{"formula": "trigonal HfLiNaBr6", "sg": "P-31c, no. 163", "xc": "ML-r2SCAN+rVV10", "modulus of elasticity in shear [GPa]": 10.3}
{"formula": "orthorhombic Al5NiFe", "sg": "Amm2, no. 38", "xc": "ML-DFT-r2SCAN", "modulus of elasticity in shear [GPa]": 75}
{"formula": "hexagonal CoRu3Mg2", "sg": "P-62m, no. 189", "xc": "ML-DFT-r2SCAN", "modulus of elasticity in shear [GPa]": 63}
{"formula": "monoclinic C13H19NO4", "sg": "P21, no. 4", "xc": "ML-r2SCAN+U", "modulus of elasticity in shear [GPa]": 5.3}